Properties predicted by machine learning (not first-principles results):

Y2Hf2SnS9 (P2), (100) surface, from the bulk band edges | ML-HSE06 | ionisation energy 6.5 eV
Sc₃GaO₆ (P2₁/m, no. 11), (001) facet, from the bulk band edges | ML-HSE06 | ionisation energy 7.4 eV